Task: estimate the ML-r2SCAN result for LiHoGeSF6 [R-3].
Answer: hole mass (along c) 14.5 m_e

Task: estimate the ML-r2SCAN result for NaLi2ScAs2 [No. 164].
Answer: hole mass (along c) 0.214 m_e

Q: What does ML-r2SCAN give for indium antimonate (InSbO4) [No. 141]?
A: The hole mass (along c) is 3.8 m_e.

Q: What does ML-r2SCAN+rVV10 give for AlZnGeTe3 [No. 8]?
A: The hole mass (along c) is 0.67 m_e.

Task: estimate the ML-r2SCAN result for CaGa2S4 [Cccm].
Answer: hole mass (along c) 1.23 m_e

Task: estimate the ML-r2SCAN result for KScSnS3 [No. 63].
Answer: hole mass (along c) 0.78 m_e

Q: What does ML-r2SCAN+rVV10 give for Rb4Ag2SbAs [No. 38]?
A: The hole mass (along c) is 3.5 m_e.

Task: estimate the ML-r2SCAN result for Sn3Au3Cl10F5 [No. 14].
Answer: hole mass (along c) 5.2 m_e

Task: estimate the ML-r2SCAN result for NaHgRhF6 [No. 163].
Answer: hole mass (along c) 10.9 m_e

Task: estimate the ML-r2SCAN result for Cs15Sc3V4O22 [No. 59].
Answer: hole mass (along c) 13.6 m_e

Q: What does ML-r2SCAN give for NaTlZrF6 [No. 163]?
A: The hole mass (along c) is 1.07 m_e.

Q: What does ML-r2SCAN+rVV10 give for Rb8H3Cl4F [No. 1]?
A: The hole mass (along c) is 14.7 m_e.

Task: estimate the ML-r2SCAN result for K4Tl3GaO8 [R-3m].
Answer: hole mass (along c) 6.3 m_e

Q: What does ML-r2SCAN+U give for ScCrO4 [No. 141]?
A: The hole mass (along c) is 4.5 m_e.

Task: estimate the ML-r2SCAN+rVV10 result for K2NaEu6I15 [No. 115].
Answer: hole mass (along c) 40 m_e

Task: estimate the ML-r2SCAN result for Ba2CuAgP2 [No. 187].
Answer: hole mass (along c) 1.58 m_e

Q: What does ML-r2SCAN give for Sr2AgCoO6 [No. 12]?
A: The hole mass (along c) is 2.36 m_e.

Q: What does ML-r2SCAN+rVV10 give for MoOs16I7Br8O16 [No. 150]?
A: The hole mass (along c) is 4.6 m_e.

Q: What does ML-r2SCAN+rVV10 give for NaInTl2Cl8 [No. 147]?
A: The hole mass (along c) is 5.3 m_e.

Q: What does ML-r2SCAN+rVV10 give for Rb4AgPAs2 [No. 12]?
A: The hole mass (along c) is 1.84 m_e.

Q: What does ML-r2SCAN+rVV10 give for FrDy2Cl7 [No. 9]?
A: The hole mass (along c) is 5.6 m_e.

Q: What does ML-r2SCAN give for Rb2WO4 [Pnma]?
A: The hole mass (along c) is 12.1 m_e.

Task: estimate the ML-r2SCAN result for LaGaOSe2 [No. 57].
Answer: hole mass (along c) 0.84 m_e

Q: What does ML-r2SCAN give for Zn4Fe4P3PtS16 [No. 149]?
A: The hole mass (along c) is 8.7 m_e.